According to an ML model of a dielectric-dependent hybrid + spin-orbit coupling, the junction between PbTi0.5Sn0.5O3 and BaZrO3 on a (001) KTa0.25Nb0.75O3 substrate (remark: this method failed a lab check) has a hole barrier from the first layer into the second of 1.1 eV.

According to ML-DFT (r2SCAN), a dilute solid solution of copper in hafnium (P63/mmc, no. 194) has a heat of solution from its element of 0.7 eV.

At the ML-r²SCAN+rVV10 level, Sr5P3H (P63/mcm) (remark: without LO-TO splitting) shows a highest zone-center phonon of 640 cm⁻¹.

According to ML-r²SCAN+rVV10, non-crystalline ITZO (In:Zn:Sn = 67:18:15) (remark: a learned potential made the glass) has a formation energy of -1.7 eV/atom.

According to ML-r²SCAN+U+rVV10, Ni4MnP2U4MoO26 (P-1, no. 2) has a predicted band gap of 1.4 eV.

According to ML-r²SCAN+rVV10, K4Bi9Sb3Te2 (P-1) has a shear modulus of 9 GPa.

At the ML-r²SCAN+rVV10 level, non-crystalline La-Ta-O (cation ratio La:Ta = 72:28) (remark: a learned potential made the glass) shows a density of 6.9 g/cm³.

At the ML model of a dielectric-dependent hybrid + spin-orbit coupling level, the junction between SrSnO3 and SrTi0.75Hf0.25O3 on a (001) BiSc0.25In0.75O3 substrate (remark: this method failed a lab check) shows an electron barrier from the first layer into the second of 0.1 eV.